Sn4GeSbI in F222 by ML-r²SCAN + spin-orbit coupling => spin-splitting energy ΔE (CB) 2.9 meV